Estimated by a model fitted to DFT

compound & theory & work of separation [J/m²] \\
\hline
P6/mmm TaB2(10-11) on Pm-3m LaZn(111) & ML-estimated r²SCAN+rVV10 & 2.48 \\
TlBiS2(0001) on a CoO(100) substrate & ML-estimated r²SCAN+rVV10 & 0.41 \\